{"compound": "zinc orthoarsenite", "space_group": "P2_1/c, No. 14", "method": "ML-HSE06", "estimated band gap [eV]": 5.02}
{"compound": "GeAsSe(001)/CdTe(100) heterojunction, fit 2", "method": "ML-r2SCAN+rVV10 with HSE06 band edges", "valence band offset of GeAsSe with respect to CdTe [eV]": -1.14}